Machine-learning estimates, not calculations

Crystal & Theory & Remark & Work of separation per unit area [J/m²] \\
\hline
SrSe (100) [Fm-3m] on top of Ga4GeO8 (20-1) [C2/m] & ML-estimated r2SCAN+rVV10 & - & 0.54 \\
WN (10-10) [P-6m2] on top of Mg3Sb2 (10-11) [P-3m1] & ML-estimated r2SCAN+rVV10 & this method failed a lab check: work of separation & 0.72 \\
LaSn3 (100) [Pm-3m] on top of SrN2O6 (100) [Pa-3] & ML-estimated r2SCAN+rVV10 & this method failed a lab check: work of separation & 0.92 \\
MgMoN2 (10-10) [P63/mmc] on top of LiRhO2 (0001) [R-3m] & ML-estimated r2SCAN+rVV10 & - & 1.29 \\